Surrogate-model predictions for materials that may not exist (not first-principles results).

- HfNI homobilayer: ML-r2SCAN+rVV10 (remark: this method failed a lab check) work of adhesion 0.277 J/m^2